Estimated by a model fitted to DFT

Q: What does ML-predicted r²SCAN+rVV10 give for P4/mmm FeNi(101) on Fd-3m LuRh2(111)?
A: The interface separation energy is 4.36 J/m2.

Task: estimate the ML-predicted r²SCAN+rVV10 result for monoclinic MoO2(10-1)/cubic Al(111).
Answer: interface separation energy 2.68 J/m2

Q: What does ML-predicted r²SCAN+rVV10 give for Fd-3m YRh2(100) on Pmc21 AlGaN2(100) [wurtzite (11-20)] (remark: this method failed a lab check: work of separation)?
A: The interface separation energy is 2.65 J/m2.

Q: What does ML-predicted r²SCAN+rVV10 give for tetragonal YSi2(101)/monoclinic GdTaO4(001) (remark: this method failed a lab check: work of separation)?
A: The interface separation energy is 1.14 J/m2.

Q: What does ML-predicted r²SCAN+rVV10 give for Ce(001) on a Sc-terminated ScB2(0001) (aluminium diboride type) substrate (remark: this method has passed no lab check, and failed one on pairs that react)?
A: The work of interfacial separation per unit area is 2.06 J/m2.

Task: estimate the ML-predicted r²SCAN+rVV10 result for cubic Al(110)/cubic Ni3Ge(110).
Answer: interface separation energy 4.5 J/m2

Q: What does ML-predicted r²SCAN+rVV10 give for orthorhombic W2C(101)/cubic NiSi2(110)?
A: The interface separation energy is 3.35 J/m2.

Task: estimate the ML-predicted r²SCAN+rVV10 result for cubic RbHgF3(110)/orthorhombic SrHfO3(001).
Answer: interface separation energy 1.86 J/m2

Q: What does ML-predicted r²SCAN+rVV10 give for Zr(0001) on V-ended V3Si(001) (A15 structure) (remark: this method has passed no lab check, and failed one on pairs that react)?
A: The work of interfacial separation per unit area is 3.96 J/m2.

Task: estimate the ML-predicted r²SCAN+rVV10 result for tetragonal WSi2(001)/tetragonal VNi3(001).
Answer: interface separation energy 4.66 J/m2

Q: What does ML-predicted r²SCAN+rVV10 give for I4/mcm CoSn2(110) on Fm-3m PrH2(111)?
A: The interface separation energy is 1.44 J/m2.

Task: estimate the ML-predicted r²SCAN+rVV10 result for Pm-3n V3Sb(110) on Fm-3m Yb(111).
Answer: interface separation energy 2.51 J/m2